Properties predicted by machine learning for materials that may not exist (not first-principles results).

Task: estimate the ML-PBEsol+SOC result for Ca2Pt2Rh (Immm, #71).
Answer: ρ(300 K) 17.3 uOhm cm

Q: What does ML-r²SCAN give for As2BaIr3 (C2/m, #12)?
A: The ρ(300 K) is 96 uOhm cm.

Q: What does ML-r²SCAN give for Ga2Ge2Sr2Y (Immm, #71)?
A: The ρ(300 K) is 59 uOhm cm.

Task: estimate the ML-r²SCAN result for Rh3Sn5Y2 (Cmc21, #36).
Answer: ρ(300 K) 43.5 uOhm cm

Q: What does ML-r²SCAN give for AlCaTe (Pnma, #62)?
A: The ρ(300 K) is 56 uOhm cm.

Q: What does ML-r²SCAN give for AsMo2Si (P-6m2, #187)?
A: The ρ(300 K) is 18.3 uOhm cm.

Q: What does ML-r²SCAN give for Co12MgO2Si9 (Imm2, #44)?
A: The ρ(300 K) is 28.2 uOhm cm.

Task: estimate the ML-r²SCAN result for S6SnTa3 (P6322, #182).
Answer: ρ(300 K) 59 uOhm cm

Task: estimate the ML-r²SCAN result for Hf5Fe5Pt2 (P-42m).
Answer: ρ(300 K) 43.6 uOhm cm

Task: estimate the ML-PBEsol+SOC result for AsLaPb (I41md, #109).
Answer: ρ(300 K) 90 uOhm cm

Q: What does ML-r²SCAN give for AuP2Sb (R3, #146)?
A: The ρ(300 K) is 46.2 uOhm cm.

Task: estimate the ML-r²SCAN result for Bi6PoTe2 (P4mm, #99).
Answer: ρ(300 K) 76 uOhm cm

Task: estimate the ML-r²SCAN result for CaCu2Al3 (Cmcm).
Answer: ρ(300 K) 16.6 uOhm cm

Task: estimate the ML-r²SCAN result for Sr8Ga3Ru3 (P-1).
Answer: ρ(300 K) 122 uOhm cm

Q: What does ML-PBEsol+SOC give for Au6Ga5 (Cm, #8)?
A: The ρ(300 K) is 32.3 uOhm cm.

Q: What does ML-GGA-PBEsol give for Al3B2Fe7Rh3Sc (P312, #149)?
A: The ρ(300 K) is 76 uOhm cm.

Q: What does ML-r²SCAN give for CCo2Mn8 (I4mm, #107)?
A: The ρ(300 K) is 90 uOhm cm.

Q: What does ML-PBEsol+SOC give for B2CMn2Th (I4/mmm, #139)?
A: The ρ(300 K) is 50 uOhm cm.

Task: estimate the ML-r²SCAN result for H3LaPd (Pm-3m, #221).
Answer: ρ(300 K) 12.0 uOhm cm

Task: estimate the ML-PBEsol+SOC result for Ba2Ga (C2/m).
Answer: ρ(300 K) 138 uOhm cm

Q: What does ML-r²SCAN give for La3Mg2Sc (Cmmm, #65)?
A: The ρ(300 K) is 115 uOhm cm.

Task: estimate the ML-PBEsol+SOC result for CaSbZn (P63/mmc, #194).
Answer: ρ(300 K) 57 uOhm cm

Task: estimate the ML-r²SCAN result for Ba3SrGe2 (P-62m).
Answer: ρ(300 K) 167 uOhm cm

Q: What does ML-r²SCAN give for W2Al (I4/mmm)?
A: The ρ(300 K) is 13.6 uOhm cm.